# ML estimates (not calculations)

[ML-r2SCAN] elemental rhodium [Fm3̄m, #225], dilute Ga dopant: dissolution energy from the elemental solute = -1.23 eV
[ML-HSE06+SOC] Ga₀.₀₆₂₅In₀.₉₃₇₅As/In₀.₂₅Al₀.₆₈₇₅Ga₀.₀₆₂₅As heterostructure on InP(110) (remark: this method failed a lab check): CBM of In₀.₂₅Al₀.₆₈₇₅Ga₀.₀₆₂₅As relative to In₀.₉₃₇₅Ga₀.₀₆₂₅As = 0.79 eV
[ML-r2SCAN] HfPt₃Ta [C2/m, #12]: predicted E_g = 0.00 eV
[ML-HSE06] glassy 69.5SrO–25.3SiO₂–5.3Sc₂O₃ (mol%) (remark: a learned potential made the glass): predicted bandgap energy with band tails included = 4.64 eV